| formula | functional | remark | n-type Schottky barrier height [eV] |
|---|---|---|---|
| 1L GaS on an Os(0001) electrode | ML-r²SCAN+rVV10 with HSE06 band edges | this method failed a lab check | 0.78 |
| 1L GaSe on a Ti<sub>3</sub>C<sub>2</sub>Cl<sub>2</sub> electrode | ML-r²SCAN+rVV10 with HSE06 band edges | this method failed a lab check | 1.24 |
| monolayer SnSe on PtTe | ML-r²SCAN+rVV10 with HSE06 band edges | this method failed a lab check | 1.23 |
| 1L SnO on a TaSe<sub>2</sub> electrode | ML-r²SCAN+rVV10 with HSE06 band edges | this method failed a lab check | 3.06 |